Estimates for ideal, clean interfaces

We ran estimated r²SCAN+rVV10 on a film of HoMg (100) [Pm-3m] on Nb3Sn (100) [Pm-3n] and found that its W_sep is 3.04 J m⁻².